KSbTeP2 [P-1]; ML-r2SCAN; density: 3.72 g cm⁻³
Ba$_7$Mg [I4/mmm, No. 139]; ML-r2SCAN; density: 3.39 g cm⁻³
Sc3Ir4Rh2 [P4/mmm]; ML-r2SCAN; density: 13.2 g cm⁻³
Cs$_2$TlTiF$_6$ [P$\bar{1}$, No. 2]; ML-r²SCAN+U; density: 5.14 g cm⁻³